Surrogate-model predictions

According to surrogate hybrid DFT (HSE06), a complex of a hafnium-on-aluminum substitution and a carbon-on-aluminum substitution in w-aluminium nitride (remark: shallow levels aren't counted) has a (0/2−) charge transition level above the VBM of 4.55 eV.
At the ML-predicted hybrid DFT (HSE06) level, As on Ga's site next to La on Ga's site in zinc-blende GaP (F-43m) shows a pair binding energy for (As_Ga-La_Ga)× from As_Ga× + La_Ga× (> 0 is attractive) of 0.34 eV.
At the ML-predicted hybrid DFT (HSE06) level, Sn on Si's site next to interstitial C in α-quartz SiO2 (P3221) shows a pair binding energy for Fermi level at the valence band maximum (> 0 is attractive) of 0.73 eV.
At the ML-estimated hybrid DFT (HSE06) level, Ca on In's site next to Zn on In's site in zinc-blende InP (F-43m) shows a pair binding energy for neutral defects (> 0 is attractive) of 0.13 eV.